A fitted model's guesses for real and hypothetical materials.

Ba2CaLaB2As3O15 (P-1), (012) surface; ML-DFT-r2SCAN; ionization potential 6.6 eV
Mg4CdTe5 (R3m), (11-20) surface; ML-DFT-r2SCAN; ionization potential 5.9 eV
ordered In<sub>0.2</sub>Ga<sub>0.8</sub>N (P2<sub>1</sub>), (100)-oriented surface; ML-DFT-r2SCAN; ionization potential 5.7 eV
Mg3SiGe3Te (P21/c), (100) surface; ML-DFT-r2SCAN; ionization potential 4.4 eV